Learned estimates of DFT results (not calculations).

Calculations on Ag3SbS4 (space group C2, No. 5) with ML-r2SCAN+rVV10 yield a ρ_calc of 5.19 g/cc.

With ML-r²SCAN, we obtain for Ni3Hg4P2Se3 (space group P4/mbm, No. 127) a bulk modulus of 68 GPa.

Calculations on hexagonal WSe2(0001) on a cubic Li3NbO4(110) substrate with ML-r2SCAN+rVV10 with HSE06 band edges yield a conduction band offset ΔEc (positive if lower in Li3NbO4) of -2.04 eV.

Calculations on RhPt4Zr (space group C2/m, No. 12) with ML-r²SCAN yield an imaginary dielectric function ε2 (interband only) at 3 eV of 17.2.

Calculations on SrPtAgNi5 (space group Imm2, No. 44) with ML-r²SCAN yield an A^U of 0.221.

Calculations on Cs3K2SnP3 (space group Cmce, No. 64) with ML-r2SCAN+rVV10 yield a maximum phonon gap of 38 cm⁻¹.

With ML-r2SCAN+U shifted to the HSE06 gap, we obtain for SnAu2GaO6 (space group C2/c, No. 15) an absorption coefficient at 589 nm from direct transitions of 12.0 per μm.

Calculations on Ba11In4Si2Au (space group I4mm, No. 107) with ML-r²SCAN yield a C33 of 33 GPa.